{"compound": "Si2W3O10", "space_group": "P1, #1", "system": "(1-10) surface plane", "method": "ML-r²SCAN+D4", "ionization energy [eV]": 5.35}
{"compound": "CaTiN2", "space_group": "P4/nmm, #129", "system": "(100) surface plane", "method": "ML-r²SCAN", "ionization energy [eV]": 3.77}
{"compound": "HfP2O6", "space_group": "P2_1, #4", "system": "(10-1) surface plane", "method": "ML-r²SCAN", "ionization energy [eV]": 7.12}
{"compound": "(NO)(AsF6)", "space_group": "P2_1, #4", "system": "(001) surface plane", "method": "ML-r²SCAN+rVV10", "ionization energy [eV]": 10.10}
{"compound": "ZrSn2H12O12", "space_group": "P2_1, #4", "system": "(012) surface plane", "method": "ML-r²SCAN+U+rVV10", "ionization energy [eV]": 6.91}
{"compound": "NbO(PO4)", "space_group": "P4/n", "system": "(001) surface", "method": "ML-r²SCAN+rVV10", "ionization energy [eV]": 9.28}
{"compound": "CdIn2S4", "space_group": "P-42m, #111", "system": "(100) surface plane", "method": "ML-r²SCAN", "ionization energy [eV]": 6.57}
{"compound": "ZnInOP", "space_group": "P3m1, #156", "system": "(11-20) surface plane", "method": "ML-r²SCAN", "ionization energy [eV]": 5.26}
{"compound": "Mg3Ga3N5", "space_group": "R-3m, #166", "system": "(0001) surface plane", "method": "ML-r²SCAN", "ionization energy [eV]": 3.79}
{"compound": "Ti2Mn2RhIrSi2", "space_group": "P-4m2, #115", "system": "(112) surface plane", "method": "ML-r²SCAN", "ionization energy [eV]": 4.31}
{"compound": "BiMgAlS4", "space_group": "P4/nnc, #126", "system": "(100) surface plane", "method": "ML-r²SCAN", "ionization energy [eV]": 6.59}
{"compound": "Sr2ReO4", "space_group": "Pbca, #61", "system": "(101) surface plane", "method": "ML-r²SCAN", "ionization energy [eV]": 2.36}